Estimated by a model fitted to DFT

Crystal, Method, Work of separation [J m-2]
ScAuSn(110) [F-43m]/CuInS2(110) [I-42d], surrogate r2SCAN+rVV10, 1.4
CaZn2As2(10-11) [P-3m1]/RbLaS2(0001) [R-3m], surrogate r2SCAN+rVV10, 0.2